At the ML-r²SCAN+rVV10 level, a-Sr0.61Ba0.39O0.76N0.16 (remark: a learned potential made the glass) shows an E of 40.4 GPa.

According to ML-r²SCAN+rVV10, a-Ge35Sb34Si31 (remark: a learned potential made the glass) has an E of 63 GPa.